Surrogate-model predictions

With ML-estimated HSE06, we obtain for the Mo_Hf-Mo_Hf complex in monoclinic HfO2 [P21/c] a fixed-charge binding energy (q = -1) of 0.19 eV.
With ML-estimated HSE06, we obtain for the Hf_Al-P_O pair in α-Al2O3 (remark: shallow levels aren't counted) a transition level for +1/0 relative to the VBM of 3.02 eV.
With ML-predicted HSE06, we obtain for one S atom in place of a host C atom and S occupying one C site on neighbouring sites in 4H-SiC (remark: shallow levels aren't counted) a (+2/+1) level measured from the valence band maximum of 2.72 eV.